Estimates, from a fitted model

Columns: ML-estimated bulk modulus B [GPa]; ML-estimated Young's modulus [GPa]; ML-estimated Debye characteristic temperature [kelvins]; ML-estimated formation enthalpy [eV/atom]; ML-estimated thermal conductivity [W/(cm K)]
SnCu7: 130 134 323 -0.03 1.05
Sr2BaCu2Bi2O8: 74 116 316 -1.94 0.0191
Pb3Bi2CrCs6O15: 35 38.2 178 -1.51 0.0068
HfZrCl4.55Br1.95: 16 26.0 159 -1.89 0.0185
ZnH2SeO5: 50 67 360 -1.15 0.0199
AgMn2Ba2Sb3O4: 58 79 238 -1.67 0.0143
SnZrSe: 100 149 335 -1.10 0.147
Ni2SrSb2: 62 71 233 -0.58 0.217
MoMg2: 77 107 379 0.09 0.188
La0.5Ce1.5O3: 110 133 349 -3.78 0.0250
ErMg4Ti2: 57 83 331 -0.05 0.170
Ni2La6GeO13: 140 142 398 -3.09 0.0200
CrGeRh [Fm-3m, #225]: 150 156 342 -0.37 0.062
Ag2YGe3: 90 110 305 -0.36 0.124
Mn4Os2O: 200 249 368 -0.45 0.085
LiCuO2: 70 112 459 -1.30 0.094